Estimates for ideal, clean interfaces

orthorhombic Ta$_3$N$_5$(001) on tetragonal ZnF$_2$(101) by ML-predicted r2SCAN+rVV10 → ideal work of separation 1.2 J/m2
cubic GaAs(111)B on rhombohedral KYS$_2$(0001) by ML-predicted r2SCAN+rVV10 → ideal work of separation 0.7 J/m2
tetragonal TbPO$_4$(110) on orthorhombic ScAlN$_2$(100) [wurtzite (11-20)] by ML-predicted r2SCAN+rVV10 → ideal work of separation 1.4 J/m2
hexagonal Nb$_2$AlC(10$\bar{1}$0) on hexagonal Tb(0001) by ML-predicted r2SCAN+rVV10 → ideal work of separation 2.8 J/m2
cubic Th(111) on TiSi$_2$(010) (Fddd) by ML-predicted r2SCAN+rVV10 → ideal work of separation 2.7 J/m2
Im-3m Cs(100) on Fm-3m PmPo(100) by ML-predicted r2SCAN+rVV10 → ideal work of separation 0.5 J/m2
tetragonal Bi$_2$OS$_2$(001) on cubic Cu$_3$TaTe$_4$(100) by ML-predicted r2SCAN+rVV10 → ideal work of separation 0.5 J/m2
cubic Pd$_3$Sn(111) on rhombohedral Cs$_2$O(0001) by ML-predicted r2SCAN+rVV10 (remark: this method failed a lab check: work of separation) → ideal work of separation 0.7 J/m2
Pnma IrSi(010) on Fm-3m TiC(100) by ML-predicted r2SCAN+rVV10 → ideal work of separation 2.7 J/m2
tetragonal Mo$_2$N(100) on cubic BaNbO$_3$(100) by ML-predicted r2SCAN+rVV10 → ideal work of separation 3.4 J/m2
cubic MgCu$_2$(100) on hexagonal Ti(10$\bar{1}$0) by ML-predicted r2SCAN+rVV10 → ideal work of separation 3.4 J/m2
rhombohedral Y$_2$C(0001) on monoclinic MoTe$_2$(001) by ML-predicted r2SCAN+rVV10 → ideal work of separation 2.3 J/m2
Mg(0001)/CoSi(110) (FeSi type) interface by ML-predicted r2SCAN+rVV10 (remark: this method has passed no lab check, and failed one on pairs that react) → ideal work of separation 2 J/m2
hexagonal NdGa$_2$(10$\bar{1}$2) on cubic Ti$_2$C(110) by ML-predicted r2SCAN+rVV10 → ideal work of separation 3.5 J/m2
TiSi$_2$(010) (Cmcm) on cubic Sr$_3$BiN(110) by ML-predicted r2SCAN+rVV10 (remark: this method failed a lab check: work of separation) → ideal work of separation 1 J/m2
tetragonal FePt(001) on tetragonal NbAs(101) by ML-predicted r2SCAN+rVV10 → ideal work of separation 3.9 J/m2
orthorhombic SiSe$_2$(100) on tetragonal AgGaS$_2$(103) by ML-predicted r2SCAN+rVV10 → ideal work of separation 0.2 J/m2
P6/mmm AlB2(0001) on Cmcm TiSi2(010) by ML-predicted r2SCAN+rVV10 → ideal work of separation 3.5 J/m2
tetragonal Zr$_2$Ni(101) on tetragonal TaNi$_2$(001) by ML-predicted r2SCAN+rVV10 → ideal work of separation 4.4 J/m2
Fm-3m K2Pt(110) on R-3m RbLaS2(0001) by ML-predicted r2SCAN+rVV10 → ideal work of separation 0.5 J/m2
hexagonal LaGa$_2$(0001) on hexagonal CdS(0001)A by ML-predicted r2SCAN+rVV10 (remark: this method failed a lab check: work of separation) → ideal work of separation 2.2 J/m2
NiAl(110) on C-ended Ti3AlC(001) (antiperovskite structure) by ML-predicted r2SCAN+rVV10 (remark: this method has passed no lab check, and failed one on pairs that react) → ideal work of separation 2.9 J/m2
La(111)/HfN(110) (rock salt type) interface by ML-predicted r2SCAN+rVV10 (remark: this method has passed no lab check, and failed one on pairs that react) → ideal work of separation 3.1 J/m2
cubic Ti$_3$InN(110) on tetragonal ZnF$_2$(110) by ML-predicted r2SCAN+rVV10 (remark: this method failed a lab check: work of separation) → ideal work of separation 2.2 J/m2